{"compound": "amorphous As66Y28Ti6 oxide", "method": "ML-HSE06", "remark": "a learned potential made the glass", "estimated bandgap with tail states [eV]": 4.6}
{"compound": "interface of YGaO3 with LaGaO3 on Na0.5Ag0.5SbO3(001)", "method": "an ML model of a dielectric-dependent hybrid + SOC", "remark": "this method failed a lab check", "CBO (LaGaO3 relative to YGaO3) [eV]": -0.1}
{"compound": "amorphous Zr81Se19 oxide", "method": "ML-r²SCAN+rVV10", "remark": "a learned potential made the glass", "formation energy E_f [eV/atom]": -3.2}
{"compound": "BaGeN2", "space_group": "Cmce", "method": "ML-r2SCAN", "directionally averaged lattice thermal conductivity κl at 300 K for a monoisotopic composition (Peierls–Boltzmann equation, r2SCAN) [W/(m K)]": 3}
{"compound": "HoCrSi", "space_group": "Pnma", "method": "ML-r2SCAN", "plasma energy ħω_p [eV]": 1.8}
{"compound": "Cu2CB2O6", "space_group": "P2_1/c", "method": "ML-r²SCANh", "estimated bandgap [eV]": 2.8}
{"compound": "CaFeOSe", "space_group": "Pnma", "method": "ML-HSE06, on the structure from r²SCAN", "ion-clamped dielectric constant": 4.9}
{"compound": "V2H on O-terminated diamond(001)", "method": "ML-r2SCAN", "interface energy per unit area [J m-2]": -4.7}
{"compound": "YMgZn3Sn3", "space_group": "Cmcm", "method": "ML-r2SCAN", "bulk modulus B0 [GPa]": 63}
{"compound": "Rb3KLi2Co2F12", "space_group": "Pn-3m", "method": "ML-r²SCAN, quasi-harmonic to first order", "r2SCAN-calculated average linear thermal expansivity at T = 300 K [ppm/K]": 35}
{"compound": "Cs4Rb2O3", "space_group": "Pn-3m", "system": "(111) facet, from the bulk band edges", "method": "ML-HSE06", "ionization energy [eV]": 1.9}
{"compound": "FrNbTePb2O10", "space_group": "Pca2_1", "method": "ML-r2SCAN", "effective mass of holes [mₑ]": 5}
{"compound": "Na (110)/SiC (11−20) (4H type)", "method": "ML-r²SCAN+rVV10 with HSE06 band edges", "n-type barrier height [eV]": 1.5}
{"compound": "V2H on BP (001)", "method": "ML-r²SCAN with HSE06 band edges", "remark": "this method failed a lab check", "n-type barrier height [eV]": 1.0}
{"compound": "Y3GaC3", "space_group": "Pmma", "method": "ML-r²SCAN+D4", "G-modulus [GPa]": 54}
{"compound": "Sn", "space_group": "I4_1/amd", "system": "Pt at infinite dilution", "method": "ML-r2SCAN", "E_sol relative to the pure solute element [eV]": -0.5}
{"compound": "K3Rb3Ag2Hg2Sb4", "space_group": "P-1", "system": "Sb_{Hg} center", "method": "ML-r²SCAN with HSE06 band edges", "remark": "further charges may be stable", "(+/0) CTL above the VBM [eV]": 0.6}
{"compound": "Y6Nb10Tl4Te13", "space_group": "P4/mmm", "system": "v_{Te}[0] center, Te-rich", "method": "ML-r²SCAN+rVV10", "ΔEf [eV]": 3.4}
{"compound": "Sr2YBiO5", "space_group": "P21/c", "system": "(100) surface", "method": "ML-r2SCAN", "surface energy per unit area [J m-2]": 0.6}
{"compound": "non-crystalline silicon strontium tantalum yttrium oxynitride (Sr/(Si+Sr+Ta+Y) = 0.27, Ta/(Si+Sr+Ta+Y) = 0.19, Y/(Si+Sr+Ta+Y) = 0.04, N/(N+O) = 0.06)", "method": "ML-r2SCAN", "remark": "a learned potential made the glass", "estimated bandgap with tail states [eV]": 3.7}
{"compound": "Nd3AsSe3", "space_group": "R3c", "system": "(11-20) facet", "method": "ML-r2SCAN", "remark": "4f levels left out", "ionization energy [eV]": 4.8}
{"compound": "PbHgO2", "space_group": "P-3m1", "method": "ML-r²SCAN+U+rVV10", "bulk modulus B0 [GPa]": 33}
{"compound": "ScTi5N6", "space_group": "C2/m", "system": "(31-2) facet", "method": "ML-r2SCAN", "workfunction [eV]": 2.6}
{"compound": "interface of KTaO3 with Ca0.5Pb0.5SnO3 on LaScO3(001)", "method": "an ML model of a dielectric-dependent hybrid + SOC", "remark": "this method failed a lab check", "VBO (KTaO3 relative to Ca0.5Pb0.5SnO3) [eV]": -0.6}
{"compound": "NbZn3 on CdZnTe2 (001)", "method": "ML-r²SCAN with HSE06 band edges", "remark": "this method failed a lab check", "n-type barrier height [eV]": 0.7}
{"compound": "LaPt2 on InP (001)", "method": "ML-r²SCAN with HSE06 band edges", "remark": "this method failed a lab check", "n-type barrier height [eV]": 0.1}
{"compound": "Sc4TiIn3", "space_group": "I4/mmm", "method": "ML-r2SCAN", "plasma energy ħω_p [eV]": 1.9}
{"compound": "F-43m ZnSe (111)A with a P6_3mc MgTe (10-10) overlayer", "method": "ML-r²SCAN+rVV10", "remark": "this method failed a lab check", "W_sep [J m-2]": 0.6}
{"compound": "interface of BaTiO3 with LaGa0.5In0.5O3 on Sr0.5Pb0.5HfO3(001)", "method": "an ML model of a dielectric-dependent hybrid + SOC", "remark": "this method failed a lab check", "CBO (LaGa0.5In0.5O3 relative to BaTiO3) [eV]": 1.7}
{"compound": "non-crystalline Ga0.13Te0.41Se0.46", "method": "ML-r²SCAN+rVV10", "remark": "a learned potential made the glass", "formation energy E_f [eV/atom]": -0.1}
{"compound": "C17H14O4", "space_group": "P-1", "system": "temperature: 300 K", "method": "ML-r2SCAN", "isotopically pure κph [W/(m K)]": 1.5}
{"compound": "SrScRhS4", "space_group": "P2_1/m", "system": "v_{S} center", "method": "ML-r²SCAN+rVV10 with HSE06 band edges", "remark": "further charges may be stable", "(0/−) CTL above the VBM [eV]": 1.3}